Predictions of a model fitted to DFT for real and hypothetical materials (not simulated directly)

a crystalline TiWC₂ gate electrode on a-ZrO₂, interfacial oxygen 7 nm⁻² was studied in ML-r²SCAN (remark: a learned potential made the glass), where its unrelaxed interfacial separation energy per unit area equals 3.08 J m⁻².
Within ML-r²SCAN, the (10-1) surface of MgAg5Cd4 (P-1) is found to have a surface energy γ of 0.85 J m⁻².
BeAlGeSb₃ (No. 156) was studied in ML-r²SCAN+rVV10, where its estimated VBM–CBM gap equals 0.00 eV.
Within ML-RPBE, the Pu₃Hf₂ZrS₁₂(-111) surface (No. 1) is found to have a RPBE adsorption energy of CO of -0.46 eV.
Within an ML model of a learned potential, amorphous Si64Y26Al10 oxide is found to have a mass density (ρ) of 3.04 g/cm3.
Within ML-r²SCAN+rVV10, C₆H₈CdS₁₀O₄ (No. 15) is found to have a heat of formation of -0.29 eV atom⁻¹.
Within ML-r²SCAN+rVV10 with HSE06 band edges, the interface between In(101) and NaTaO₃(001) is found to have an n-type barrier height of 0.05 eV.
Ca8Cd7Sn16GeP32 (P-4) was studied in ML-HSEsol, where its heat of formation equals -0.33 eV atom⁻¹.